Machine-learning estimates, not calculations

Within estimated HSE06, a complex of the fluorine interstitial and a carbon-on-strontium substitution in antiferrodistortive TiSrO3 is found to have a binding energy for C_Sr•• + F_i• ⇌ (C_Sr-F_i)••• (positive means attraction) of 0.7 eV.

Within estimated HSE06, a complex of an indium vacancy and a silicon-on-oxygen substitution in monoclinic ZnGaInO4 (space group P2/m) (ordered mixed crystal) (remark: shallow levels aren't counted) is found to have a transition level ε(+/−) measured from the VBM of 2.35 eV.

Co_i migration in zinc-blende BN (space group F-43m) (3+ charge state) was studied in ML-r2SCAN, where its migration barrier equals 3.3 eV.

Cr_i migration in wurtzite ZnO (space group P6_3mc) (neutral charge state) was studied in ML-r2SCAN, where its migration barrier equals 0.81 eV.